| crystal | space group | system | functional | tunnelling percent of conductivity |
|---|---|---|---|---|
| CaAs2N4 | Cc, monoclinic | at T = 300 K | ML-DFT (r2SCAN) | 4.9 |
| barium platinum vanadium oxide BaPtV2O8 | P-4, tetragonal | at T = 300 K | ML-r²SCAN+U | 13.1 |
| cesium rubidium plutonium oxide Cs2RbPuO5 | Immm, orthorhombic | at T = 300 K | ML-r²SCAN+U | 12.7 |
| Sr4TeO3 | R-3m, rhombohedral | at T = 300 K | ML-r²SCAN+rVV10 | 4.8 |
| strontium magnesium copper oxide SrMgCuO3 | C2/m, monoclinic | at T = 300 K | ML-DFT (r2SCAN) | 6.9 |
| nickel strontium vanadium oxide NiSrV2O7 | C2, monoclinic | at T = 300 K | ML-r²SCAN+U | 22.7 |
| MgNb4Bi2O2F28 | C2/m | at 300 K | ML-DFT (r2SCAN) | 42.6 |
| BAlCr4S8 | F-43m | at 300 K | ML-DFT (r2SCAN) | 1.5 |
| RbNa2HO2 | Pnnm, orthorhombic | at T = 300 K | ML-DFT (r2SCAN) | 18.9 |
| barium zirconium sulfide Ba4ZrS6 | R-3c, rhombohedral | at T = 300 K | ML-DFT (r2SCAN) | 13.7 |
| CsLaMnCl6 | P3m1 | at 300 K | ML-r²SCAN+U+rVV10 | 28.1 |
| magnesium mercury sulfide Mg3Hg2S5 | I-4m2, tetragonal | at T = 300 K | ML-r²SCAN+rVV10 | 8.1 |
| lanthanum iron oxide LaFeO4 | P2_1/c, monoclinic | at T = 300 K | ML-r²SCAN+U | 9.2 |
| TlBS2 | R-3m | at 300 K | ML-DFT (r2SCAN) | 22.5 |
| BaBr2(SO4)4 | C2/m, monoclinic | at T = 300 K | ML-DFT (r2SCAN) | 34.6 |
| strontium vanadium nitride Sr2VN3 | C2/c, monoclinic | at T = 300 K | ML-DFT (r2SCAN) | 21.1 |